- orthorhombic Sc4PbO in Cmcm, (021) facet: ML-r2SCAN+rVV10 surface energy 1.3 J/m²
- Si2S in Imm2, (010) surface: ML-r2SCAN+rVV10 surface energy 0.2 J/m²
- rhombohedral Ti3MnGa2S8 in R-3m, (0001) facet: ML-r2SCAN surface energy 0.5 J/m²
- tetragonal Ni2Sc5 in I4/mmm, (001) facet: ML-r2SCAN surface energy 1.1 J/m²